These calculated values have been blurred a little, so none is exact

We ran approximate HSE06 on N on O's site next to Si on Al's site in α-Al2O3 (remark: N_O–Si_Al(+4) may not be converged) and found that its pair binding energy at total charge +4 is -0.83 eV.